Approximate values: calculated results with some random noise added.

Note on a defect pair of the hydrogen interstitial and the hydrogen interstitial in zincblende gallium(III) arsenide: binding energy of the complex (positive means attraction) for neutral pair from neutral constituents with approximate HSE06 is about 2.83 eV.
For a defect pair of sulfur incorporated on the oxygen sublattice and lithium incorporated on the zinc sublattice in zincite (zinc(II) oxide) (remark: a level of Li_Zn(0) may be missing; Li_Zn probably holds its hole too weakly here), the approximate HSE06 binding energy of the complex (positive means attraction) for neutral pair from neutral constituents is 0.78 eV.
Within approximate HSE06, the binding energy of the complex (positive means attraction) for neutral pair from neutral constituents for a defect pair of the sodium interstitial and zirconium incorporated on the silicon sublattice in α-quartz silicon dioxide comes to about 1.0 eV.
As for a defect pair of hafnium incorporated on the germanium sublattice and aluminum incorporated on the germanium sublattice in alpha-quartz germanium oxide, the binding energy of the complex (positive means attraction) for neutral pair from neutral constituents with approximate HSE06 comes out at -0.07 eV.
Result for a defect pair of zinc incorporated on the gallium sublattice and calcium incorporated on the gallium sublattice in monoclinic gallia, approximate HSE06 level, binding energy of the complex (positive means attraction) for neutral pair from neutral constituents: -0.05 eV.
Next is a defect pair of oxygen incorporated on the nitrogen sublattice and germanium incorporated on the silicon sublattice in beta-trisilicon tetranitride (P6<sub>3</sub>/m, No. 176) (remark: the host may rearrange around O_N(0)), where approximate HSE06 puts the binding energy of the complex (positive means attraction) for neutral pair from neutral constituents at 0.54 eV.
Our approximate HSE06 estimate of the binding energy of the complex (positive means attraction) for neutral pair from neutral constituents for La on Al's site next to a vacancy of Al in α-Al2O3 (R-3c) (remark: La_Al–v_Al(0) can rearrange into a lower defect; the host may rearrange around La_Al–v_Al(0); La_Al–v_Al can rearrange into a lower defect; v_Al can rearrange into a lower defect) is about 2.29 eV.
